Surrogate-model predictions

With ML-estimated r2SCAN+rVV10, we obtain for body-centered cubic V(110)/tetragonal Cu2CdSiTe4(001) (remark: this method failed a lab check: work of separation) a work of interfacial separation of 2.2 J/m^2.
Calculations on monoclinic Nb2Se(100)/cubic CoGa(110) with ML-estimated r2SCAN+rVV10 yield a work of interfacial separation of 2.2 J/m^2.
Calculations on Pmmn TaNi3(001) on Fm-3m Al(111) with ML-estimated r2SCAN+rVV10 yield a work of interfacial separation of 4.2 J/m^2.
With ML-estimated r2SCAN+rVV10, we obtain for cubic CoSi(111)/hexagonal AlN(0001)B (remark: this method failed a lab check: work of separation) a work of interfacial separation of 2.9 J/m^2.
With ML-estimated r2SCAN+rVV10, we obtain for orthorhombic Cu3Sn(100)/fcc Cu(100) a work of interfacial separation of 2.7 J/m^2.
With ML-estimated r2SCAN+rVV10, we obtain for P21/m PbTi3O7(100) on F-43m GaP(110) a work of interfacial separation of 1 J/m^2.
Calculations on hexagonal Cr2AlC(0001)/rhombohedral YOF(01-12) with ML-estimated r2SCAN+rVV10 (remark: this method failed a lab check: work of separation) yield a work of interfacial separation of 1.4 J/m^2.
Calculations on orthorhombic BaPd(010)/body-centered cubic Na(100) with ML-estimated r2SCAN+rVV10 yield a work of interfacial separation of 0.5 J/m^2.
Calculations on I41md TaAs(001) on Fm-3m BaS(100) with ML-estimated r2SCAN+rVV10 (remark: this method failed a lab check: work of separation) yield a work of interfacial separation of 1.2 J/m^2.
With ML-estimated r2SCAN+rVV10, we obtain for P6/mmm ThIr5(10-10) on Fd-3m SrPd2(100) a work of interfacial separation of 2.9 J/m^2.
With ML-estimated r2SCAN+rVV10, we obtain for hexagonal SrPd5(10-10)/γ-Ni(100) a work of interfacial separation of 3.4 J/m^2.
With ML-estimated r2SCAN+rVV10, we obtain for α-Tl(10-10)/CaF2-type NiSi2(110) a work of interfacial separation of 1.1 J/m^2.
With ML-estimated r2SCAN+rVV10, we obtain for I4/mcm Hf2Ge(112) on P-31m SrSb2O6(11-20) (remark: this method failed a lab check: work of separation) a work of interfacial separation of 4.3 J/m^2.
Calculations on cubic VN(100)/cation-ordered rock-salt Li3NbO4(100) with ML-estimated r2SCAN+rVV10 (remark: this method failed a lab check: work of separation) yield a work of interfacial separation of 2.2 J/m^2.
With ML-estimated r2SCAN+rVV10, we obtain for Pm-3n W(111) on Pm-3m VTc(111) a work of interfacial separation of 6.9 J/m^2.
With ML-estimated r2SCAN+rVV10, we obtain for cubic RuS2(100)/orthorhombic CoAsS(100) a work of interfacial separation of 2 J/m^2.